Machine-learning estimates, not calculations

We ran surrogate HSE06 on one C atom in place of a host O atom next to interstitial Li in alpha-quartz SiO2 and found that its binding energy (positive if they attract) (Fermi level at mid-gap) is 0.57 eV.

When the O_Zn-Sn_In complex in crystalline InGaZnO4, with Ga and Zn ordered in rows is calculated with ML-predicted HSE06 (remark: shallow levels aren't counted), the ε(+2/+1) above the valence band maximum is 1.29 eV.

We ran ML-estimated HSE06 on Sn at a site normally held by C and a single Cl atom replacing C on neighbouring sites in cubic diamond (C) (remark: shallow levels aren't counted) and found that its position of the +3/+2 level above the VBM is 0.74 eV.

When the Y_Hf-V_Hf complex in monoclinic HfO2 is calculated with surrogate HSE06, the binding energy, neutral complex from neutral partners is 0.96 eV.

We ran ML-HSE06 on Cu on Hf's site next to Mg on Hf's site in Hf0.5Zr0.5O2 in hafnia's polar orthorhombic form, with Hf and Zr in alternate (001) planes (remark: shallow levels aren't counted) and found that its energy of the -4/-5 transition above the valence band top is 3.29 eV.

We ran ML-predicted r2SCAN on Co on interstitial sites in the +1 charge state in GaP (zinc-blende) and found that its migration barrier is 0.69 eV.

When Al on C's site next to vanadium (V, which isn't a vacancy) on Si's site in 4H-SiC [P63mc] is calculated with ML-HSE06, the association energy (energy released on pairing) for neutral pair from neutral constituents is 1.46 eV.

We ran ML-HSE06 on the Ni_i defect and the B interstitial side by side in cubic BN and found that its defect-pair binding energy for B_i(0) + Ni_i(0) → B_i–Ni_i(0) is 2.12 eV.

We ran ML-predicted HSE06 on Nb occupying one Sn site paired with Al at a site normally held by Sn at nearest-neighbour distance in alpha-SnO [P4/nmm] and found that its binding energy evaluated at the conduction band's bottom is 0.28 eV.

When interstitially diffusing Nb in the +3 charge state in ZrO2 [P21/c] (monoclinic) is calculated with ML-HSE06, the diffusion barrier is 2.41 eV.

When a complex of substitutional Na on the Ca site and Cd substituting for Ca at nearest-neighbour separation in CaF2 [Fm-3m] is calculated with ML-HSE06 (remark: shallow levels aren't counted), the +1/0 ionization level above the VBM is 1.05 eV.

When substitutional Be on the Al sublattice paired with an O atom at an interstitial site in α-Al2O3 is calculated with ML-estimated HSE06, the binding energy of the complex formed via Be_Al(0) + O_i(+1) → Be_Al–O_i(+1) is 1.53 eV.

We ran estimated r2SCAN on Co migration by the interstitial mechanism in Cu2O [Pn-3m] (cuprite, charge 0) and found that its long-range migration barrier is 0.51 eV.

We ran estimated HSE06 on a nearest-neighbor pair of sodium at a lanthanum site and nitrogen on the oxygen site in rhombohedral LaAlO3 (remark: shallow levels aren't counted) and found that its transition level below conduction band (-2/-3) is 2.88 eV.

We ran ML-predicted HSE06 on the Fe_Ge–V_Ge complex in charge state 0 in GeO2 (rutile) and found that its activation energy for migration is 3.26 eV.

We ran estimated HSE06 on a complex of Sc substituting for Ga and a N interstitial in wurtzite GaN and found that its stabilization energy of the pair in Sc_Ga(0) + N_i(-1) → Sc_Ga–N_i(-1) is 0.68 eV.

When the +1 state of substitutional Mn on the In sublattice diffusing with a In vacancy in InP [F-43m] (zinc-blende) is calculated with surrogate HSE06, the long-range migration barrier is 2.14 eV.

We ran ML-HSE06 on H interstitial with charge +1 in In2O3 [Ia-3] (bixbyite) and found that its migration barrier is 0.98 eV.

We ran ML-estimated HSE06 on interstitial Co next to interstitial Mo in bulk 2H-MoS2 (remark: shallow levels aren't counted) and found that its +3/+2 ionization level above the VBM is 0.3 eV.

We ran surrogate HSE06 on a nearest-neighbor pair of strontium replacing a lanthanum atom and nickel in place of one lanthanum atom in hexagonal La2O3 and found that its binding energy (positive if they attract) (Ni_La(+1) + Sr_La(-1) → Ni_La–Sr_La(0)) is 0.34 eV.

We ran estimated HSE06 on the P_Se substitutional defect as a nearest neighbour of F on the Se sublattice in 2H-WSe2 and found that its energy released by the reaction F_Se(0) + P_Se(-1) → F_Se–P_Se(-1) is 0.18 eV.

When vacancy-assisted As on O sites (with V_O) in charge state -1 in anatase TiO2 is calculated with ML-estimated r2SCAN, the activation energy for migration is 2.71 eV.

We ran ML-estimated HSE06 on Br replacing an O atom paired with a Sc atom occupying a Sr site in antiferrodistortive SrTiO3 (remark: shallow levels aren't counted) and found that its CBM-referenced depth of ε(+4/+2) is 2.9 eV.

We ran surrogate HSE06 on substitutional indium on the yttrium sublattice next to substitutional silicon on the oxygen sublattice in C-type Y2O3 and found that its binding energy (positive if they attract) (In_Y(0) + Si_O(-1) → In_Y–Si_O(-1)) is 1.12 eV.

We ran surrogate HSE06 on Hf on Ga's site next to P on As's site in zinc-blende GaAs and found that its binding energy of the pair in charge state +1 is 0.04 eV.

When the La_Si-Zr_Si pair in β-Si3N4 is calculated with surrogate HSE06, the binding energy for La_Si(+1) + Zr_Si(0) → La_Si–Zr_Si(+1) is 0.51 eV.

We ran ML-predicted HSE06 on the Li_Ga-Ti_Ga pair in zinc-blende GaSb and found that its binding energy (positive if they attract) (between neutral defects) is 1.22 eV.

We ran ML-predicted HSE06 on the Ag_Si-Na_Si complex in Si-I and found that its energy released by the reaction Ag_Si(0) + Na_Si(-1) → Ag_Si–Na_Si(-1) is 2.06 eV.

When the Li_Al-Nb_Al pair in w-AlN is calculated with ML-HSE06 (remark: shallow levels aren't counted), the transition level above valence band (+1/0) is 0.88 eV.

When the nearest-neighbour configuration of the Mo_W substitutional defect and a single Se atom replacing S in 2H-WS2 [P63/mmc] is calculated with surrogate HSE06, the energy lowering upon pairing, Mo_W(0) + Se_S(0) → Mo_W–Se_S(0) is -0.1 eV.

When the 1NN complex of one Al atom in place of a host Ge atom with an extra Cu atom between lattice sites in diamond-cubic Ge [Fd-3m] is calculated with surrogate HSE06, the pair binding energy at total charge 0 is 0.42 eV.

We ran ML-estimated HSE06 on the S_O-V_O pair in bixbyite Sc2O3 and found that its defect-pair binding energy for S_O(0) + v_O(+1) → S_O–v_O(+1) is 0.47 eV.